ML-HSE06 gives WSnBe2O6 [Pm] an estimated VBM–CBM gap of 2.7 eV.
ML-r2SCAN gives PtY2Si [P2_1/m] an estimated VBM–CBM gap of 0.0 eV.
ML-r2SCAN with HSE06 band edges gives Si on As's site in VRuAs [F-43m] (remark: further charges may be stable) a (1+/0) defect level above the top of the valence band of 0.2 eV.
ML-r2SCAN predicts that Gd5Sc11O24 [P1] has an E_f of -3.8 eV per atom.
ML-r2SCAN+rVV10 gives amorphous Te49Al36Ti15 oxide (remark: a learned potential made the glass) an energy of formation ΔEf of -2.1 eV per atom.
ML-HSE06 on a learned potential's paths gives interstitial Sr diffusion in Al2SrO4 [Pnma] (ion charge: 2, path: the easiest) a barrier height for migration of 2.0 eV.
ML-r2SCAN gives the (114) surface of LaZr2Ir2 [I4/mmm] a surface energy γ of 1.6 J/m2.
ML-r2SCAN and r2SCAN+rVV10 predicts that TlCsCl4 [P2_12_12_1] has an ε∞ of 3.0.
ML-r2SCAN predicts that Bi2V2CaO [P4/mmm] has an unscreened plasma frequency of 2.3 eV.
ML-r2SCAN gives KAsTeS [Cc] an ε∞ (r2SCAN) of 6.8.
ML-r2SCAN gives RuFeTaZr [P4mm] an unscreened plasma frequency of 4.1 eV.
ML-HSE06 gives Mg4Se3As [P2_1] an estimated VBM–CBM gap of 1.6 eV.
ML-r2SCAN+rVV10 predicts that Tl2GaSb7Se10S4 [P-3m1] (remark: without LO-TO splitting) has an ω_max(Γ) of 293 cm-1.
ML-r2SCAN+rVV10 with HSE06 band edges predicts that the face-centered cubic Au (111)/tetragonal Ag2BaGeS4 (001) interface (remark: this method failed a lab check) has an n-type barrier height of 0.9 eV.
ML-RPBE gives the (141) surface of NiPd2S2 [Ibam] a hydrogen adsorption energy calculated with the RPBE functional of 0.0 eV.
ML-DD-RSH-CAM gives a substitutional N impurity at the Se site in Cu2BaGeSe4 [P3_121] (remark: further charges may be stable) an acceptor ionization energy (0/1-) of 0.9 eV.